(01-11)-oriented HfZr2S6 surface [P-3m1, no. 164]
functional: ML-r²SCAN+rVV10
surface energy: 0.5 J/m²

(001)-oriented Ca6Sb5Au surface [Cmmm, no. 65]
functional: ML-r²SCAN
work function: 3.8 eV